Estimates from a network trained on simulations for real and hypothetical materials (not simulated directly).

- Fe6ZnInN2 in Fm-3m: ML-r²SCAN, quasi-harmonic to first order mean linear thermal expansion coefficient at 300 K from r2SCAN 12 ×10⁻⁶ K⁻¹
- Sr2AlV3O11 in P-1, strontium vacancy, in the growth that favours it most: ML-r²SCAN with HSE06 band edges (remark: further charges may be stable) formation energy for EF in the middle of the band gap 2.5 eV
- (1 0 0)-oriented ZnIn2Te2S2 surface in F-43m: ML-r²SCAN surface formation energy 0.3 J m⁻²
- LiAu4InSn6 in P-42m: ML-r²SCAN plasma energy ħω_p 5.1 eV
- amorphous Ni58Ge26Hf16: ML-r²SCAN (remark: a learned potential made the glass) density (d) 10.1 g/cm^3
- Hf24.1Al7.5Zr6O43.6N18.7 glass: ML-r²SCAN+rVV10 (remark: a learned potential made the glass) formation energy E_f -3.0 eV/atom
- Sc6CrO12 in R-3, migration of the scandium vacancy, ion charge: 3, path: the easiest: ML-r²SCAN on a learned potential's paths activation barrier for hopping 1.9 eV
- F-43m BAs(110) on Fddd Ag2SO4(001): ML-r²SCAN+rVV10 (remark: this method failed a lab check) work per unit area to separate the interface into two free surfaces 1.2 J m⁻²
- (0 1 0)-oriented NaMnMoO5 surface in Cm, from the bulk band edges: ML-HSE IP 6.9 eV
- amorphous Si86Ge9Al5 oxide: ML-r²SCAN+rVV10 (remark: a learned potential made the glass) elastic modulus 66 GPa
- glassy Fe-W-B-P (26 at.% W, 3 at.% B and 3 at.% P, balance Fe): ML-r²SCAN (remark: a learned potential made the glass) density (d) 11.4 g/cm^3
- Mg2C in Fm-3m, aluminum dopant on a magnesium site: ML-r²SCAN with HSE06 band edges (remark: further charges may be stable) E(+/0) - E_VBM 1.4 eV
- Al8GeO14 in Pmc21: ML-r²SCAN high-frequency dielectric constant 2.7
- Si3Mo8 in R-3m: ML-r²SCAN+rVV10 plasma energy ħω_p 4.6 eV
- Mg2Ni3O8 in C2/m, gallium dopant on a nickel site: an ML model of the study of a defect (r²SCAN, against HSE06's band edges) (remark: further charges may be stable) defect formation energy at mid-gap under the most favorable growth conditions 1.3 eV
- (0001)-oriented Ti4Ge2CO surface in P-3m1: ML-RPBE OH adsorption energy (RPBE) -2.2 eV
- Zr3N4 in I-43d, O on N's site: ML-HSE (remark: further charges may be stable) E(+/0) - E_VBM 1.5 eV
- RuSi2O6 in P42/mnm, (001) surface: ML-r²SCAN IP 6.0 eV
- ML arsenene/Au (100): ML-r²SCAN+rVV10 Wad (unrelaxed) 1.0 J m⁻²
- C19H13ClO2 in P21: ML-HSE estimated VBM–CBM gap 3.3 eV
- Te-Se-Ga-Ge glass (29 at.% Se, 18 at.% Ga and 13 at.% Ge, balance Te): ML-r²SCAN+rVV10 (remark: a learned potential made the glass) density (d) 5.1 g/cm^3
- SrLaAgTe3 in Cmcm, diffusion of interstitial silver, ion charge: 1, path: the easiest: ML-HSE06 on a learned potential's paths activation barrier for hopping 0.6 eV
- (1 1 -2)-oriented Ba2SrCrO6 surface in C2/m: ML-r²SCAN IP 5.1 eV
- Zr3GePb4O12 in Pm: ML-r²SCANh formation energy per atom -2.4 eV/atom